Estimated by a model fitted to DFT

hcp Er(10-10) covered by orthorhombic IrGe(011)
functional: ML-predicted r2SCAN+rVV10
work of separation: 4.2 J/m²